At the ML-r²SCAN level, largely disordered AlPt on a-Al2O3 (remark: a learned potential made the glass) shows an unrelaxed work of adhesion of 2.19 J m-2.

According to ML-r²SCAN+rVV10, TlSrBiI6 (P312) has an estimated energy band gap of 2.60 eV.

According to ML-HSE06 with spin–orbit coupling, the Cd0.0625Mg0.9375Se/Al0.6875Ga0.3125Sb heterojunction, strained to GaSb (001) (remark: this method failed a lab check) has a conduction band offset Ec(second layer) − Ec(first layer) of 0.35 eV.

At the ML-r²SCAN level, Nd4Sc2Ti6GaFe2Ge3 (P4/mmm) shows a ħω_p of 2.06 eV.